Compound & Symmetry & System & Functional & Remark & Result \\
\hline
ordered Mg$_{0.5}$Cd$_{0.5}$Se & P3m1 & point defect In$_{Cd}$, defect formation energy minimized over growth conditions & ML-r2SCAN+rVV10 with HSE06 band edges & further charges may be stable & formation energy with Fermi level in mid gap -0.3 eV \\
RbY$_2$AsS$_2$ & P$\bar{3}$m1 & point defect S$_{i}$, defect formation energy minimized over growth conditions & ML-r2SCAN with HSE06 band edges & further charges may be stable & formation energy with Fermi level in mid gap 1.9 eV \\
BaSe$_3$ & P$\bar{4}$2$_1$m & point defect Bi$_{Se}$, defect formation energy minimized over growth conditions & ML-r2SCAN+rVV10 with HSE06 band edges & further charges may be stable & formation energy with Fermi level in mid gap 1.3 eV \\
AgCu$_2$TaTe$_2$S$_2$ & P222 & point defect Li$_{i}$ & an ML model of the study of a defect (r2SCAN, against HSE06's band edges) & further charges may be stable & defect's formation energy in mid-gap, under the growth that favours it 1.2 eV \\
ordered Cd$_{0.125}$Mg$_{0.875}$Se & P$\bar{4}$2m & point defect F$_{Se}$ & an ML model of the study of a defect (r2SCAN, against HSE06's band edges) & further charges may be stable & defect's formation energy in mid-gap, under the growth that favours it 1.3 eV \\
ZnSn2O5 & Cmcm & interstitial H, in the growth that favours it most & ML-r2SCAN with HSE06 band edges & further charges may be stable & formation energy with Fermi level in mid gap -0.6 eV \\
Cd$_5$Ga$_6$O$_{14}$ & Cmc2$_1$ & point defect Cd$_{Ga}$, defect formation energy minimized over growth conditions & ML-r2SCAN with HSE06 band edges & further charges may be stable & formation energy with Fermi level in mid gap 2.2 eV \\
Ga$_2$AsN & P$\bar{4}$m2 & point defect V$_{Ga}$, defect formation energy minimized over growth conditions & ML-r2SCAN with HSE06 band edges & further charges may be stable & formation energy with Fermi level in mid gap 3.3 eV \\